Machine-learning estimates, not calculations

Calculations on substitutional B on the Al site and interstitial Cl side by side in theta-Al2O3 with estimated HSE06 (remark: shallow levels aren't counted) yield a ε(0/-1) referenced to the valence band edge of 4.1 eV.

Calculations on the first-neighbour pair formed by the Mg-on-Sn substitution and one B atom in place of a host Sn atom in tetragonal rutile SnO2 with estimated HSE06 (remark: shallow levels aren't counted) yield a ε(0/-1) − E_V of 1.14 eV.

Calculations on a complex of an Ag_Cu substitution and Al replacing a Cu atom in cuprite Cu2O with ML-estimated HSE06 (remark: shallow levels aren't counted) yield a transition level for +2/+1 relative to the VBM of 0.96 eV.

Calculations on the Ag_Hf-Lu_Hf pair in m-HfO2 with ML-HSE06 (remark: shallow levels aren't counted) yield a transition level above valence band (-2/-3) of 2.07 eV.

With surrogate HSE06, we obtain for the K interstitial and S at a site normally held by O on neighbouring sites in bixbyite In2O3 (remark: shallow levels aren't counted) a transition level above valence band (+5/+3) of 0.5 eV.

With estimated HSE06, we obtain for C on Se's site next to a vacancy of W in bulk 2H-WSe2 (remark: shallow levels aren't counted) a transition level above valence band (-1/-2) of 1.11 eV.

Calculations on a complex of a Cd_Ge substitution and Zn on the Ge site in germanium with surrogate HSE06 (remark: shallow levels aren't counted) yield a ε(-1/-2) above the valence band maximum of 0.18 eV.

With ML-HSE06, we obtain for a Sr atom occupying a Si site paired with an extra, interstitial C atom in β-Si3N4 (remark: shallow levels aren't counted) a 0/-1 level, VBM-referenced of 2.43 eV.

Calculations on Ti in place of one Ga atom next to a C_i interstitial in monoclinic Ga2O3 with surrogate HSE06 (remark: shallow levels aren't counted) yield a +2/+1 level relative to the VBM of 2.61 eV.

With ML-predicted HSE06, we obtain for S on the C sublattice immediately neighbouring the F_C substitutional defect in 4H-SiC (remark: shallow levels aren't counted) a E(+2/+1) − E_VBM of 2.04 eV.

Calculations on Sc on Hf's site next to a vacancy of Hf in HfZrO4 in Pc (an ordered alloy) with ML-estimated HSE06 (remark: shallow levels aren't counted) yield a thermodynamic charge transition level (-2/-3) from the valence band of 1.94 eV.

With estimated HSE06, we obtain for the 1NN complex of H at an interstitial site with the I-on-O substitution in orthorhombic Si2N2O (remark: shallow levels aren't counted) a +2/0 charge-state transition energy above the VBM of 2.74 eV.

Calculations on a nearest-neighbor pair of antimony substituting for silicon and silver replacing a silicon atom in silicon with surrogate HSE06 (remark: shallow levels aren't counted) yield a ε(+1/0) referenced to the valence band edge of 0.35 eV.

With ML-HSE06, we obtain for an In_La substitution beside hafnium substituting for aluminum in rhombohedral perovskite LaAlO3 (remark: shallow levels aren't counted) a thermodynamic charge transition level (+2/+1) from the valence band of 0.02 eV.

Calculations on the Mo_W substitutional defect in the first coordination shell of Cd occupying one W site in 2H-WS2 in P63/mmc with surrogate HSE06 (remark: shallow levels aren't counted) yield a E(-1/-2) − E_VBM of 0.74 eV.

With surrogate HSE06, we obtain for Sn substituting for Zr next to one In atom in place of a host Zr atom in monoclinic ZrO2 in P21/c (remark: shallow levels aren't counted) a position of the +1/0 level above the VBM of 0.45 eV.